The room-temperature ML-estimated transverse sound velocity in CoGdSb is 2.38 km/s.